Approximate values from a learned model (not first-principles results):

When Hf3La2Sb3 [P-62m] is calculated with ML-r²SCAN, the predicted band gap with spin-orbit coupling is 0.00 eV.
We ran ML-r²SCAN on the Th-Al-Pd-Au compound Th<sub>2</sub>Al<sub>6</sub>Pd<sub>5</sub>Au<sub>3</sub> [Cmmm] and found that its predicted band gap with spin-orbit coupling is 0.00 eV.